These calculated values have been blurred a little, so none is exact.

For C on O's site next to interstitial Cu in alpha-Al2O3 (R-3c) (remark: C_O–Cu_i(+4) may not be converged; the host may rearrange around C_O–Cu_i(+3); a level of C_O–Cu_i may be missing), the approximate DFT (r2SCAN) (4+/3+) defect level above the top of the valence band is 1.44 eV.
The (5+/4+) defect level above the top of the valence band obtained with approximate hybrid DFT (HSE06) for interstitial copper neighboring a carbon dopant on an oxygen site in monoclinic HfO2 (P21/c) (remark: C_O–Cu_i(+5) may not be converged; the host may rearrange around C_O–Cu_i(+4); a level of C_O–Cu_i may be missing) is 2.48 eV.
According to approximate hybrid DFT (HSE06), the (1−/4−) defect level above the top of the valence band for Ta on Hf's site next to Y on Hf's site in HfZrO4 (Pc, an ordered alloy) (remark: some electrons of Ta_Hf–Y_Hf(-4) may be the host's own) equals about 5.09 eV.
For the (4+/3+) defect level above the top of the valence band for As on N's site next to Ca on Ga's site in wurtzite GaN (P63mc) (remark: As_N–Ca_Ga(+4) can rearrange into a lower defect; As_N–Ca_Ga(+4) may not be converged; As_N–Ca_Ga can rearrange into a lower defect; the host may rearrange around As_N–Ca_Ga(+4)), the approximate hybrid DFT (HSE06) value is about 0.57 eV.
The entry for interstitial hydrogen neighboring a lanthanum dopant on a calcium site in CaF2 (Fm-3m) (remark: La_Ca–H_i(+2) is lower with its parts further apart) records the approximate DFT (r2SCAN) (2+/0) defect level above the top of the valence band as 3.6 eV.
For a germanium dopant on an aluminum site neighboring a germanium dopant on an aluminum site in corundum (Al2O3), the approximate hybrid DFT (HSE06) (2+/0) defect level above the top of the valence band is about 5.5 eV.
If you need the (0/1−) defect level above the top of the valence band for N on O's site next to Zn on Ga's site in β-Ga2O3 (C2/m), approximate hybrid DFT (HSE06) gives about 1.98 eV.
As for interstitial chlorine neighboring a tellurium substitutional in diamond cubic Si (Fd-3m) (remark: Te_Si–Cl_i(+3) is lower with its parts further apart; at or just beyond a band edge in HSE06), the (3+/1+) defect level above the top of the valence band with approximate DFT (r2SCAN) comes out at -0.57 eV.
For the (1+/0) defect level above the top of the valence band for a strontium dopant on a lanthanum site neighboring a hafnium dopant on an aluminum site in rhombohedral perovskite LaAlO3, the approximate hybrid DFT (HSE06) value is about -0.17 eV.
For a system consisting of F on O's site next to interstitial H in HfZrO4 (Pc, an ordered alloy), the approximate DFT (r2SCAN) (2+/0) defect level above the top of the valence band is about 3.03 eV.
Turning to interstitial fluorine neighboring a lanthanum dopant on a hafnium site in monoclinic HfO2 (P21/c) (remark: the host may rearrange around La_Hf–F_i(+1); a lower state of La_Hf–F_i(+1) may be missing; the host may rearrange around La_Hf–F_i(0)), the approximate hybrid DFT (HSE06) (1+/0) defect level above the top of the valence band amounts to about 0.35 eV.
Approximate PBE0 (2+/1+) defect level above the top of the valence band for a chlorine dopant on an oxygen site neighboring a beryllium dopant on a gallium site in beta-Ga2O3: 0.14 eV.
The (1+/0) defect level above the top of the valence band that approximate hybrid DFT (HSE06) assigns to an yttrium dopant on a hafnium site neighboring a carbon dopant on an oxygen site in HfO2 (Pca21) is 3.2 eV.
For an oxygen–hafnium divacancy in hafnon (HfSiO4) (remark: the host may rearrange around v_Hf–v_O(+2)), the (2+/0) defect level above the top of the valence band at the approximate DFT (r2SCAN) level of theory is -0.01 eV.
According to approximate hybrid DFT (HSE06), the (0/1−) defect level above the top of the valence band for a sodium dopant on a magnesium site neighboring a boron dopant on a magnesium site in B1 MgO equals about 6.5 eV.
Going by approximate hybrid DFT (HSE06), the (3+/2+) defect level above the top of the valence band for C on O's site next to interstitial K in alpha-quartz SiO2 (P3221) (remark: C_O–K_i(+3) may not be converged; C_O–K_i(+2) may not be converged; the host may rearrange around C_O–K_i(+3)) should be 1.4 eV.
The approximate PBE0 data give the (3+/2+) defect level above the top of the valence band for a vacancy on the oxygen sublattice neighboring a silicon dopant on an aluminum site in alpha-Al2O3 (remark: Si_Al–v_O can rearrange into a lower defect) as about 3.35 eV.
